Source of all values: a machine-learned model estimating the named method's output, not calculations or measurements. Some random noise has been added.

ML-r²SCAN puts the interfacial work of separation (both surfaces relaxed, impurity retained by the one that binds it more strongly) for the Tl (0001)/W2C (101) interface with 4.7 boron atoms per square nanometre (remark: not checked against measurements) at 0.94 J/m^2.
Property: binding energy Eb for neutral pair from neutral constituents (positive means attraction); system: a nearest-neighbor P_N–Se_N pair in wurtzite aluminum nitride (P6₃mc); ML-HSE06 value: 0.7 eV.
Using ML-r²SCAN, we find that the film-substrate work of separation (including relaxation, with the impurity remaining on the surface where it is more stable) for TiN (001) on rutile-type TiO2 (100) with fluorine at a dose of 9.9e14 cm^-2 trapped beneath the film (remark: not checked against measurements) is 0.3 J/m^2.
Applied to the Cr(Hf)–Sᵢ pair in hafnium oxide (HfO₂) (Pca2₁), ML-HSE06 gives the binding energy of the complex (energy released on pairing) for neutral defects as 2.54 eV.
Evaluating the interstitial trapping energy (energy before capture minus energy after, neutral charge states throughout) for the complex formed when sulfur at an interstitial site joins a cluster of two C substituted next to a vacancy in diamond cubic Si (Fd-3m) with ML-HSE06 gives 4.7 eV.
The predicted binding energy Eb (neutral defects, > 0 is attractive) for the W–As complex (W_i–As_O) in cubic scandium oxide (Ia-3, no. 206), using ML-HSE06, is 3.67 eV.
Question: For interstitial Cr next to interstitial Na in Cu2O (Pn-3m), what is the E$_{b}$ (energy cost of separating the pair) for neutral pair from neutral constituents in ML-HSE06? Answer: 2.10 eV.
Q: What is the ML-HSE06 total association energy (energy released when the vacancy and all dopants come together, all species neutral) for the vacancy-dopant cluster SiB3V in Ge? A: about 0.3 eV.
Property: binding energy (positive if they attract) (between neutral defects); system: a selenium dopant on a germanium site paired with an aluminum dopant on a germanium site in zinc-blende SiGe (ordered mixed crystal); ML-HSE06 value: 1.2 eV.
If ML-r²SCAN is used for a single indium atom replacing Si at an interface site in the NbIr/SiGe (001) stack (remark: an idealized interface), the resulting segregation energy (energy change on moving the dopant from inside the semiconductor to its most stable interface site) is about -0.9 eV.
What does ML-r2SCAN+rVV10 give for the relaxed interfacial work of separation of the Mg (0001)/TiB (210) boundary decorated with 10.2 atoms of carbon per square nanometre (remark: this method has passed no lab check, and failed one on pairs that react)? 1.8 J/m^2.
Result for Cr in an interstitial position next to Li in an interstitial position in 4H-silicon carbide, ML-HSE06 level, binding energy (positive if they attract) (between neutral defects): 0.8 eV.
What does ML-HSE06 give for the binding energy Eb (positive if bound) for neutral pair from neutral constituents of the complex formed by boron-site arsenic and the silver interstitial (As_B–Ag_i) in BN (F-43m, cubic)? 1.81 eV.
Based on ML-HSE06, the binding energy (positive if they attract) (between neutral defects) for Bi on O's site next to C on O's site in cubic Y2O3 (Ia-3) is estimated at 2.5 eV.
For W$_{i}$-Au$_{Si}$ in zircon-type hafnium orthosilicate, the complex binding energy for neutral defects (positive = bound) expected from ML-HSE06 is 7.4 eV.
For the H-Fe pair (H_i–Fe_Si) in elemental silicon (Si), we find the ML-HSE06 binding energy for neutral defects (energy cost of separating the pair) to be 2.3 eV.
